Approximate values from a learned model for possibly hypothetical materials (not simulated directly)

NaCoSiBiP₂(032) slab (No. 2) by ML-r2SCAN → ionization potential (IP) 4.19 eV
Tl2PdBi4S8 (P-1), (011) surface by ML-r2SCAN+rVV10 → ionization potential (IP) 5.01 eV
BaFe₆Ta₃C₆O₆ (No. 12) by ML-r2SCAN → K_0 118 GPa
Tl2CdGeS4 (I-42m) by ML-r2SCAN → high-frequency dielectric constant 7.07